film of rhombohedral YI3(0001) on cubic PdCu3(111) by ML-r2SCAN+rVV10 (remark: this method failed a lab check) -> ideal work of separation 0.6 J/m²
InAgBaP2 [C2/m, no. 12] by ML-r2SCAN+rVV10 (remark: without LO-TO splitting) -> top zone-centre optical mode 310 cm^-1